Estimated by a model fitted to DFT

HfO2 in Pca21, interstitial Au diffusion, polar orthorhombic, charge +2 | surrogate HSE06 | activation energy for migration: 1.9 eV
wurtzite AlN in P63mc, 1NN complex of substitutional Se on the N site with In at a site normally held by Al | ML-estimated HSE06 (remark: shallow levels aren't counted) | (+3/+1) level measured from the valence band maximum: 0.17 eV
Si-I, Mg_Si substitutional defect and Cl occupying one Si site on neighbouring sites | surrogate HSE06 (remark: shallow levels aren't counted) | transition level for 0/-1 relative to the VBM: 1.07 eV
monoclinic ZrO2 in P21/c, Mg atom occupying a Zr site beside a Fe atom occupying a Zr site | ML-predicted HSE06 | binding energy with pair and constituents neutral: 0.66 eV